The numbers that follow are not calculations or measurements: all are machine-learned estimates of what the specified method would give. Some random noise has been added.

ML-estimated r2SCAN relaxed separation energy per unit area for a layer of In(101) on a substrate of C-ended WC(0001) (tungsten carbide structure) with 3.0 atoms of C per square nanometre sandwiched between them (remark: not checked against measurements): 1.8 J/m².
For a system consisting of Cu(111) deposited over 2.6 atoms of O per square nanometre on RuO2(110) (rutile structure) (remark: this method has passed no lab check, and failed one on pairs that react), the ML-estimated r2SCAN+rVV10 separation energy per unit area (after relaxation, impurity kept on the side that minimizes the energy) is about 1.8 J/m².
With the ML-estimated r2SCAN functional, the relaxed separation energy per unit area for Sb(0001) on Si-ended W5Si3-type W5Si3(110) with Cl impurities at 2.2e14 cm⁻² between them (remark: not checked against measurements) works out to about 0.02 J/m².
Estimated work of separation after relaxation for the W(110)/WSi2(101) (molybdenum disilicide structure) junction incorporating 3.7 atoms of F per square nanometre (remark: not checked against measurements) (ML-estimated r2SCAN): 2.4 J/m2.
For Pd(001) on MoO2(100) (tugarinovite structure) with S at 2/3 monolayer coverage where the two meet (remark: this method has passed no lab check, and failed one on pairs that react), the relaxed work of separation expected from ML-estimated r2SCAN+rVV10 is 1.2 J/m².
The entry for the Pt3Sn(111)/V-ended aluminium diboride-type VB2(0001) interface with an amount of N equivalent to 3/4 ML (remark: not checked against measurements) records the ML-estimated r2SCAN interfacial work of separation as 1.4 J/m².
For the work of adhesion (energy per area to part the interface into relaxed surfaces, leaving the impurity where the energy is lower) for Pt(111) on fluorite-type CaF2(111) with Cl at 9.0 atoms per nm² trapped beneath the film (remark: not checked against measurements), the ML-estimated r2SCAN value is about 0.16 J/m2.
